Machine-learning estimates, not calculations

Formula; Theory; Remark; Work of separation W_sep [J m-2]
rhombohedral NaInSe2(11-20)/orthorhombic BiF3(100) interface; ML-r2SCAN+rVV10; -; 0.82
cubic PaN(100)/monoclinic LiTa3O8(010) interface; ML-r2SCAN+rVV10; this method failed a lab check: work of separation; 2.71
W(100) (Im-3m)/tetragonal FeNi(100) interface; ML-r2SCAN+rVV10; -; 5.13
cubic V(111)/rhombohedral SrSn2As2(0001) interface; ML-r2SCAN+rVV10; -; 2.7
Sn(100)/Re-terminated rhenium diboride-type ReB2(0001) stack; ML-r2SCAN+rVV10; this method has passed no lab check, and failed one on pairs that react; 3.11
tetragonal SnO2(100)/hexagonal AlN(11-20) interface; ML-r2SCAN+rVV10; -; 1.5
hexagonal Hf3Al3C5(0001)/hexagonal LaCu2(10-11) interface; ML-r2SCAN+rVV10; -; 2.61
tetragonal CuGaS2(101)/tetragonal AlInAs2(100) [zincblende (110)] interface; ML-r2SCAN+rVV10; -; 0.9
tetragonal BaO2(001)/cubic SrS(100) interface; ML-r2SCAN+rVV10; -; 0.41
hexagonal TaSi2(0001)/cubic ScPd3(111) interface; ML-r2SCAN+rVV10; -; 3.96
cubic AcH2(111)/hexagonal Pd2Si(10-10) interface; ML-r2SCAN+rVV10; -; 2.45
cubic NdTe(100)/hexagonal MoP(10-10) interface; ML-r2SCAN+rVV10; -; 1.95
tetragonal ZrS(001)/orthorhombic Cu3Ge(001) interface; ML-r2SCAN+rVV10; -; 1.17
orthorhombic Rb2S3(010)/tetragonal Sr3Ti2O7(001) interface; ML-r2SCAN+rVV10; -; 0.45
orthorhombic Ir2Si(001)/orthorhombic Ca2SnO4(101) interface; ML-r2SCAN+rVV10; this method failed a lab check: work of separation; 1.84
cubic RbAu(110)/tetragonal InGaAs2(001) [zincblende (100)] interface; ML-r2SCAN+rVV10; -; 0.88
Pb(111)/ruthenium diboride-type OsB2(210) stack; ML-r2SCAN+rVV10; this method has passed no lab check, and failed one on pairs that react; 1.53
hexagonal PtSn(10-11)/orthorhombic Zn2SnO4(001) [spinel (100)] interface; ML-r2SCAN+rVV10; this method failed a lab check: work of separation; 1.64
Ag(001)/Ti-terminated Mn5Si3-type Ti5Si3(10−11) stack; ML-r2SCAN+rVV10; this method has passed no lab check, and failed one on pairs that react; 2.67
orthorhombic YSi(010)/cubic RbGeI3(110) interface; ML-r2SCAN+rVV10; this method failed a lab check: work of separation; 1.28
TaN(11-20) (P-62m)/tetragonal CaHBr(001) interface; ML-r2SCAN+rVV10; this method failed a lab check: work of separation; 0.26
F-43m InP(110) on Cmce LaOS(110); ML-r2SCAN+rVV10; -; 0.89
orthorhombic HfGe2(021)/cubic HfRu(111) interface; ML-r2SCAN+rVV10; -; 3.81
cubic Ag2O(110)/cubic ThNiSn(110) interface; ML-r2SCAN+rVV10; -; 4.76
cubic KMgH3(100)/orthorhombic PdS2(001) interface; ML-r2SCAN+rVV10; -; 0.26
P-31m BaSb2O6(10-11) on R-3 ZnTiO3(10-14); ML-r2SCAN+rVV10; -; 1.22
tetragonal MoO2(100)/cubic TiIr3(111) interface; ML-r2SCAN+rVV10; -; 2.76
tetragonal Ba2OTe(001)/hexagonal SrIn2P2(0001) interface; ML-r2SCAN+rVV10; -; 0.66
rhombohedral LaCuO3(11-20)/trigonal CaMg2Bi2(10-11) interface; ML-r2SCAN+rVV10; this method failed a lab check: work of separation; 1.76
cubic Ir2P(110)/cubic Rb2O(110) interface; ML-r2SCAN+rVV10; this method failed a lab check: work of separation; 1.24
Al(111) on RuO2(101) (rutile structure); ML-r2SCAN+rVV10; this method has passed no lab check, and failed one on pairs that react; 3.82
W(100) (Pm-3n)/cubic PmPo(100) interface; ML-r2SCAN+rVV10; -; 2.42